Machine-learning estimates, not calculations

According to ML-HSE06, selenium replacing a silicon atom paired with an extra, interstitial fluorine atom in silicon has a binding energy for E_F pinned at the conduction band's bottom of 0.84 eV.
According to estimated HSE06, the nearest-neighbour configuration of substitutional N on the O site and a single Li atom replacing Zr in monoclinic ZrO2 has a stabilization energy of the pair in Li_Zr(-3) + N_O(+1) → Li_Zr–N_O(-2) of 1.37 eV.